Estimates for ideal, clean interfaces

Formula  Method  Work of separation [J/m^2]
film of cubic HfO2(110) on CaSb2O6(10-12)  surrogate r²SCAN+rVV10  1.8
film of YH2(110) on K(100)  surrogate r²SCAN+rVV10  0.6